Estimated by a model fitted to DFT

At the surrogate r2SCAN+rVV10 level, R-3 Mo3Te4(01-12) on Fm-3m ZrO2(110) (remark: this method failed a lab check: work of separation) shows a work of separation (WoS) of 0.64 J/m^2.